Estimates, from a fitted model

# ML-estimated band gap [eV]; ML-estimated melting temperature [kelvin]; ML-estimated volume per atom [Å³ per atom]; ML-estimated modulus of compression [GPa]
praseodymium orthoniobate: 4.5 1984 13.57 132
Li2NiSnSe4: 0.9 996 22.3 38.1
BaAg₂SiS₄: 2.4 1276 22.8 49.6
Ba₄MoN₄Cl₂: 2.5 1396 23.7 43.1
Y3W(BrO2)3: 3.3 1614 16.29 81
Ba₀.₀₄Sr₀.₉₆Cr₂O₄: 2.7 2230 12.32 133
CaMg₅Sb₄: 0.9 1371 27.3 38.8
Cu2S3Te: 1.3 830 19.85 51
Cr₂Fe₃AgBi₄O₁₄: 1.9 1324 12.88 113
Cu₂AlBS₃.₆Se₀.₄ (I4̄): 3.4 1358 16.59 107
Mg₂Ge₀.₅₂Si₀.₄₈: 0.74 1339 21.5 54
InMgAsO: 1.5 1506 18.84 77
SrBa1.9Pd0.1SO6: 2.9 1799 15.93 78
MoS₂O₉: 3.5 510 13.83 18.4
LiRb₂FeCl₆: 2.3 741 25.1 22.5
HfGa₂Te₃S₂O₁₅: 4.3 1110 13.99 41.8
CsZn₄In₅Se₁₂: 2.0 1256 27.5 30.7
Cs2In2Cl5.4Br0.6: 2.8 712 32.9 19.6
Tl₂Cd₃Se₄: 1.7 1010 27.3 30.2
NiC2S1.8Br0.2N2: 2.4 750 16.70 20.1
Hg₃Bi₂S₂Br₀.₁I₇.₉: 2.1 664 35.7 17.6
Mo₂SeBr₂: 1.6 973 24.8 24.7
Ba₀.₂Sr₀.₈SnO₃: 4.1 2074 13.29 167
WSe0.1S1.9: 2.0 1642 17.92 58